# Learned estimates of DFT results for real and hypothetical materials

With ML-r2SCAN, we obtain for the V_N^{0} defect in Sr3Al3N5 in #2 a total magnetic moment change ΔM upon vacancy formation of 1.031 μ_B. With ML-r2SCAN, we obtain for the V_Dy^{0} defect in DyOsGeSi2 in #107 (remark: 4f moments left out) a total magnetic moment change ΔM upon vacancy formation of 0.002 μ_B. Calculations on the V_N^{0} defect in Y11Mo5N15 in #107 with ML-r2SCAN yield a total magnetic moment change ΔM upon vacancy formation of 0.008 μ_B. With ML-r2SCAN, we obtain for the V_O^{0} defect in Pt6MgO8 in #225 a total magnetic moment change ΔM upon vacancy formation of -0.003 μ_B. Calculations on the V_Ag^{0} defect in Ag3TaSe4 in #215 with ML-r2SCAN yield a total magnetic moment change ΔM upon vacancy formation of -0.003 μ_B. Calculations on the V_N^{0} defect in Hf3Re2N in #213 with ML-r2SCAN yield a total magnetic moment change ΔM upon vacancy formation of 0.000 μ_B. With ML-r2SCAN+U, we obtain for the V_O^{0} defect in MgNiTi2O6 in #146 a total magnetic moment change ΔM upon vacancy formation of 0.000 μ_B. With ML-r2SCAN, we obtain for a neutral O vacancy in La2CuAlO6 in Pmna a total magnetic moment change ΔM upon vacancy formation of 0.012 μ_B.